Surrogate-model predictions

Compound & Symmetry & System & Method & Remark & Result \\
\hline
alpha-quartz SiO2 & - & complex of B replacing a Si atom and I on the O site & surrogate HSE06 & shallow levels aren't counted & (+3/+2) level measured from the valence band maximum 0.14 eV \\
alpha-Al2O3 & - & tin in place of one aluminum atom next to titanium replacing an aluminum atom & ML-HSE06 & shallow levels aren't counted & +1/0 thermodynamic level (from VBM) 5.48 eV \\
InGaZnO4 & P2/m & Na_Ga-Zn_Ga pair, an ordered alloy & surrogate HSE06 & shallow levels aren't counted & position of the 0/-1 level above the VBM 0.82 eV \\
monoclinic ZrO2 & P21/c & C_i interstitial beside an Ag atom occupying a Zr site & ML-HSE06 & shallow levels aren't counted & ε(-4/-5) above the valence band maximum 4.41 eV \\
HfZrO4 & Pc & extra, interstitial N atom beside substitutional Be on the Hf sublattice, an ordered alloy & surrogate HSE06 & shallow levels aren't counted & transition level for +3/+1 relative to the VBM 1.52 eV \\
zinc-blende SiC & - & Sn replacing a C atom beside Sc on the Si site & ML-HSE06 & shallow levels aren't counted & transition level above valence band (0/-1) 1.54 eV \\
monoclinic HfO2 & P21/c & complex of Hf replacing an O atom and a Fe atom at an interstitial site & ML-estimated HSE06 & shallow levels aren't counted & position of the +7/+6 level above the VBM 1.76 eV \\
silicon & - & Fe at an interstitial site immediately neighbouring the Co_i defect & surrogate HSE06 & shallow levels aren't counted & thermodynamic charge transition level (+2/+1) from the valence band 0.27 eV \\